Machine-learning estimates, not calculations

Compound & Space group & System & Theory & Remark & Result \\
\hline
wurtzite GaN & - & F-Fe pair (F$_{\mathrm{i}}$–Fe$_{\mathrm{i}}$) & surrogate HSE & shallow levels aren't counted & (2+/+) thermodynamic transition level above the valence band edge 0.48 eV \\
monoclinic InGaZnO$_{4}$ & P2/m & La-vacancy pair (LaGa–VO), compositionally ordered alloy & ML-predicted HSE & shallow levels aren't counted & (2+/0) thermodynamic transition level above the valence band edge 2.65 eV \\
rutile GeO$_{2}$ & - & germanium divacancy (VGe–VGe) & ML-estimated HSE & shallow levels aren't counted & (0/-) thermodynamic transition level above the valence band edge 1.68 eV \\
monoclinic HfZrO$_{4}$ & Pc & La-C pair (La$_{\mathrm{Zr}}$–C$_{\mathrm{i}}$), compositionally ordered alloy & ML-estimated HSE & shallow levels aren't counted & (-/3-) thermodynamic transition level above the valence band edge 3.85 eV \\
monoclinic HfO$_{2}$ & - & Mg-Se pair (MgHf–SeO) & ML-predicted HSE & shallow levels aren't counted & (0/2-) thermodynamic transition level above the valence band edge 2.55 eV \\
wurtzite AlN & P63mc & Na on Al's site next to Zn on Al's site & estimated HSE & shallow levels aren't counted & (2-/3-) thermodynamic transition level above the valence band edge 2.64 eV \\